Values estimated by a neural network for materials that may not exist (not first-principles results):

With ML-r2SCANh, we obtain for Ba2Zr3NbSbO13 [C2] an electronic part of the relative permittivity (εel) of 3.6.
With ML-HSE06 hybrid DFT, we obtain for Ba3ZrS5 [P4/mmm] an electronic part of the relative permittivity (εel) of 5.6.
Calculations on Ca3SiSO4F6 [P2/c] with ML-HSE06 hybrid DFT yield an electronic part of the relative permittivity (εel) of 2.3.
With ML-HSE06 hybrid DFT, we obtain for BaLaAgSeS2 [Cmcm] an electronic part of the relative permittivity (εel) of 5.6.
With ML-HSE06 hybrid DFT, we obtain for AgMnPO4 [Pnma] an electronic part of the relative permittivity (εel) of 3.3.
Calculations on Cs2HfSnTe4 [Pbcm] with ML-r2SCAN meta-GGA yield an electronic part of the relative permittivity at the r²SCAN level of 8.
Calculations on KZnP4 [C2] with ML-HSEsol yield an electronic part of the relative permittivity (εel) of 6.4.
Calculations on Ge2I2Al6 [Pc] with ML-HSE06 hybrid DFT yield an electronic part of the relative permittivity (εel) of 10.
Calculations on CrTeO4 [C2/m] with ML-r2SCAN+U yield an electronic part of the relative permittivity (εel) of 4.7.
With ML-r2SCAN meta-GGA, we obtain for C35H38O5 [P1] an electronic part of the relative permittivity at the r²SCAN level of 2.7.
Calculations on InVO3 [R3m] with ML-r2SCAN meta-GGA yield an electronic part of the relative permittivity (εel) of 6.1.
With ML-HSE06 hybrid DFT, we obtain for Sr2Ti(OH)8 [P21/c] an electronic part of the relative permittivity (εel) of 2.8.
Calculations on CuCd2BSe4 [I-4] with ML-HSE06 hybrid DFT yield an electronic part of the relative permittivity (εel) of 6.9.
With ML-HSE06, on the structure from r2SCAN+U, we obtain for AlTaO4 [P2/c] an electronic part of the relative permittivity (εel) of 4.1.
Calculations on Sr3Fe2MgO9 [P63mc] with ML-HSE06 hybrid DFT yield an electronic part of the relative permittivity (εel) of 5.7.
Calculations on LiMoS2 [P-1] with ML-HSE06 hybrid DFT yield an electronic part of the relative permittivity (εel) of 11.